AgMg(110)/B-terminated ScB2(11−21) (aluminium diboride structure) interface by ML-r²SCAN+rVV10 (remark: this method failed a lab check) => work of separation 2.57 J/m²
Pt(001)/Ta-terminated TaB2(0001) (aluminium diboride structure) interface by ML-r²SCAN+rVV10 (remark: this method failed a lab check) => work of separation 6.31 J/m²
Pd(001)/C-terminated MoC(0001) (tungsten carbide structure) interface by ML-r²SCAN+rVV10 (remark: this method failed a lab check) => work of separation 5.08 J/m²
Ni(111)/KCl(001) (rock salt structure) interface by ML-r²SCAN+rVV10 (remark: this method failed a lab check) => work of separation 0.45 J/m²
Ni(111)/CaMoO4(112) (scheelite structure) interface by ML-r²SCAN+rVV10 (remark: this method failed a lab check) => work of separation 0.95 J/m²
K(110)/IrSi(010) (MnP structure) interface by ML-r²SCAN+rVV10 (remark: this method failed a lab check) => work of separation 1.49 J/m²
Bi(0001)/ZrO2(210) (polar orthorhombic hafnia structure) interface by ML-r²SCAN+rVV10 (remark: this method failed a lab check) => work of separation 0.48 J/m²
Pt(111)/Ta2Si(112) (CuAl2 structure) interface by ML-r²SCAN+rVV10 (remark: this method failed a lab check) => work of separation 5.19 J/m²